These calculated values have been blurred a little, so none is exact

[approximate HSE06] 4H-SiC, Si on the C sublattice next to the Cl-on-C substitution: binding energy evaluated at the conduction band's bottom = -0.16 eV
[approximate HSE06] monoclinic HfO2, barium on the hafnium site next to strontium replacing a hafnium atom (remark: the host may rearrange around Ba_Hf(0)): association energy for Ba_Hf(0) + Sr_Hf(-2) → Ba_Hf–Sr_Hf(-2) = 1.18 eV